Output of a DFT surrogate for known or invented materials (not calculations):

Task: estimate the ML-r2SCAN+rVV10 on a learned potential's paths result for Ba vacancy diffusion in Ba4Mg2Zr3Te12 [#11] (ion charge: 2, path: the easiest).
Answer: Em 1.16 eV

Q: What does ML-r2SCAN+rVV10 give for Pnma PtGe(011) on P42/mnm TaO2(101), fit 2 (remark: this method failed a lab check)?
A: The work of separation (WoS) is 1.53 J m-2.

Task: estimate the ML-r2SCAN and r2SCAN+rVV10 result for GdPS [#62].
Answer: static k value 17.7

Task: estimate the ML-r²SCAN result for Ca3Ag2Si9 [#71].
Answer: formation energy per atom -0.22 eV/atom

Task: estimate the ML-r2SCAN+rVV10 result for ML ZrS3 supported on ZrC(100).
Answer: unrelaxed interfacial cleavage energy 0.58 J m-2

Q: What does ML-r²SCAN give for Rb3Lu2GdF12 [#2] (remark: without LO-TO splitting)?
A: The highest optical phonon frequency at Γ is 513 cm-1.

Q: What does ML-GGA-PBEsol give for Zr4VSi4Mo [#127]?
A: The bulk resistivity at room temperature is 58 μΩ-cm.

Q: What does ML-r2SCAN+rVV10 give for Ca0.34Hf0.34Si0.19Zr0.13O1.66 glass (remark: a learned potential made the glass)?
A: The formation energy E_f is -3.47 eV/atom.